Machine-learning estimates, not calculations

Compound, Method, Remark, Result
Na3OCl(110) [Pm-3m]/RbNdSe2(10-14) [R-3m], estimated r2SCAN+rVV10, -, ideal work of separation (W_sep) 0.72 J/m²
TaAs(103) [I41md]/ZrRu(100) [Pm-3m], estimated r2SCAN+rVV10, -, ideal work of separation (W_sep) 3.54 J/m²
P-3m1 CaCd2As2(10-11) on I4/m Ba2CaWO6(110), estimated r2SCAN+rVV10, -, ideal work of separation (W_sep) 0.87 J/m²
IrO2(100) [P42/mnm]/LaOF(001) [P4/nmm], estimated r2SCAN+rVV10, this method failed a lab check: work of separation, ideal work of separation (W_sep) 2.08 J/m²
TiSi(110) [Pnma]/ZrAl3(001) [I4/mmm], estimated r2SCAN+rVV10, -, ideal work of separation (W_sep) 2.42 J/m²
Sn(100) [I41/amd]/FeP2(001) [Pnnm], estimated r2SCAN+rVV10, this method failed a lab check: work of separation, ideal work of separation (W_sep) 1.7 J/m²
I4/mmm WSi2(110) on P63/mmc Cd(10-11), estimated r2SCAN+rVV10, -, ideal work of separation (W_sep) 1.97 J/m²
Pm-3m LuMg(111) on P4/nmm BiOCl(001), estimated r2SCAN+rVV10, this method failed a lab check: work of separation, ideal work of separation (W_sep) 0.93 J/m²
Cs2P3(001) [Fmmm]/AlF3(01-12) [R-3c], estimated r2SCAN+rVV10, -, ideal work of separation (W_sep) 0.32 J/m²
BeTe(110) [F-43m]/AlInP2(112) [P-4m2] [zincblende (110)], estimated r2SCAN+rVV10, -, ideal work of separation (W_sep) 1.58 J/m²
MnAs(10-10) [P63/mmc]/V3Sb(100) [Pm-3n], estimated r2SCAN+rVV10, -, ideal work of separation (W_sep) 2.73 J/m²
AlB2(10-11) [P6/mmm]/WB2(0001) [P63/mmc], estimated r2SCAN+rVV10, -, ideal work of separation (W_sep) 5.27 J/m²
TiC(100) [Fm-3m]/Ru2Si(001) [Pnma], estimated r2SCAN+rVV10, -, ideal work of separation (W_sep) 2.88 J/m²
In(001) [I4/mmm]/CuGaTe2(110) [I-42d], estimated r2SCAN+rVV10, this method failed a lab check: work of separation, ideal work of separation (W_sep) 0.74 J/m²
LaMg(110) [Pm-3m]/AgCuS(110) [Cmcm], estimated r2SCAN+rVV10, this method failed a lab check: work of separation, ideal work of separation (W_sep) 2.18 J/m²
YF3(010) [Pnma]/ZnSnSb2(110) [I-42d], estimated r2SCAN+rVV10, -, ideal work of separation (W_sep) 0.3 J/m²
P-42m AgIn5Se8(001) on Fm-3m CoO(100), estimated r2SCAN+rVV10, -, ideal work of separation (W_sep) 0.77 J/m²
Pm-3m LaZn(100) on I4/m Hf5Te4(110), estimated r2SCAN+rVV10, -, ideal work of separation (W_sep) 1.46 J/m²
Fm-3m CoSi2(110) on Fd-3m Si(110), estimated r2SCAN+rVV10, this method failed a lab check: work of separation, ideal work of separation (W_sep) 3.15 J/m²
Fe3Al(100) [Fm-3m]/CuI(110) [F-43m], estimated r2SCAN+rVV10, this method failed a lab check: work of separation, ideal work of separation (W_sep) 1.39 J/m²
Ta2C(10-10) [P-3m1]/ZrO2(111) [Fm-3m], estimated r2SCAN+rVV10, this method failed a lab check: work of separation, ideal work of separation (W_sep) 2.37 J/m²
ZrRu(111) [Pm-3m]/NbPd3(101) [I4/mmm], estimated r2SCAN+rVV10, -, ideal work of separation (W_sep) 5.08 J/m²
K3AuO(110) [Pm-3m]/C(110) [Fd-3m], estimated r2SCAN+rVV10, -, ideal work of separation (W_sep) 0.86 J/m²
PdGe(101) [Pnma]/Cu2CdSiTe4(001) [I-42m], estimated r2SCAN+rVV10, this method failed a lab check: work of separation, ideal work of separation (W_sep) 1.01 J/m²
FeNi3(111) [Pm-3m]/AuBr(001) [P42/ncm], estimated r2SCAN+rVV10, this method failed a lab check: work of separation, ideal work of separation (W_sep) 0.63 J/m²
CoSn(20-21) [P6/mmm]/Mo3Ge(100) [Pm-3n], estimated r2SCAN+rVV10, -, ideal work of separation (W_sep) 3.51 J/m²
Nb3Pt(110) [Pm-3n]/WC(10-10) [P-6m2], estimated r2SCAN+rVV10, -, ideal work of separation (W_sep) 5.53 J/m²
Sr2Sn(001) [Pnma]/PrOBr(001) [P4/nmm], estimated r2SCAN+rVV10, -, ideal work of separation (W_sep) 0.36 J/m²
SrHfO3(001) with an Al(001) overlayer, estimated r2SCAN+rVV10, this method failed a lab check: a work of adhesion's change between two substrates, separation work 1.35 J/m²
MoSi2(001) [I4/mmm]/GaS(0001) [P63/mmc], estimated r2SCAN+rVV10, this method failed a lab check: work of separation, ideal work of separation (W_sep) 0.38 J/m²
CoSi2(111) [Fm-3m]/CaWO4(112) [I41/a], estimated r2SCAN+rVV10, this method failed a lab check: work of separation, ideal work of separation (W_sep) 0.77 J/m²
CdGeAs2(101) [I-42d]/InGaAs2(100) [P-4m2] [zincblende (110)], estimated r2SCAN+rVV10, -, ideal work of separation (W_sep) 0.73 J/m²